# Approximate values from a learned model for real and hypothetical materials (not calculations)

Calculations on AgPtDy(10-10) (P-62m) with ML-r²SCAN yield an adsorption energy of CO by r2SCAN of -1.42 eV.
With ML-r²SCAN, we obtain for GaCd4La3Se10(010) (Amm2) an adsorption energy of Cl by r2SCAN of -0.66 eV.
Calculations on Ag2Pd5(21-31) (R-3m) with ML-RPBE yield an adsorption energy of S by RPBE of -1.37 eV.
With ML-r²SCAN, we obtain for InZnAsS(11-20) (R3m) an adsorption energy of F by r2SCAN of -0.27 eV.